| Crystal | Space group | Case | Theory | Remark | Result |
|---|---|---|---|---|---|
| tin(100)/pseudobrookite-type tantalum(V) nitride (110) interface | - | - | ML-r2SCAN+rVV10 | this method failed a lab check | ideal work of separation 0.80 J/m² |
| orthorhombic Cu$_{3}$O$_{5}$Sr$_{2}$ | Cmmm | - | ML-r2SCAN | - | effective mass of electrons 1.92 m_e |
| tetragonal PtRu$_{5}$Ta$_{4}$ | P4/mmm | - | ML-r2SCAN | - | plasma energy ħω_p 4.02 eV |
| orthorhombic Mg$_{8}$Mn$_{8}$Te$_{23}$ | Amm2 | neutral Te vacancy defect, Te-rich conditions | ML-r2SCAN+U | - | defect formation enthalpy ΔH$_{f}$ 0.73 eV |
| AlCd/a-Al$_{2}$O$_{3}$ stack | - | - | ML-r2SCAN | a learned potential made the glass | unrelaxed W$_{sep}$ 1.13 J/m² |
| orthorhombic BaCaNaO$_{12}$Ti$_{4}$Y | Pmm2 | - | ML-HSE06 | - | estimated energy gap 3.69 eV |
| (101) monoclinic Ag$_{4}$P$_{12}$Zn surface | P2$_{1}$ | - | ML-r2SCAN | - | ionisation energy 4.90 eV |
| orthorhombic Ca$_{3}$O$_{5}$PbSr | Ama2 | - | ML-r2SCAN | - | modulus of elasticity in shear 57 GPa |
| (010) orthorhombic Mg$_{2}$O$_{2}$SZn surface | Cmc2$_{1}$ | - | ML-r2SCAN+rVV10 | - | E$_{surf}$ 1.10 J/m² |
| F-43m GaSb(110) on C2/m AlWO4(20-1) | - | - | ML-r2SCAN+rVV10 | this method failed a lab check | ideal work of separation 0.54 J/m² |
| SrZrO3/KNbO3 on LaIn0.25Y0.75O3(001) | - | - | an ML model of a dielectric-dependent hybrid with spin–orbit coupling | this method failed a lab check | E$_{c}$(KNbO$_{3}$) - E$_{c}$(SrZrO$_{3}$) -2.53 eV |
| triclinic As$_{10}$I | P$\bar{1}$ | - | ML-r2SCAN+rVV10 | - | heat of formation 0.01 eV/atom |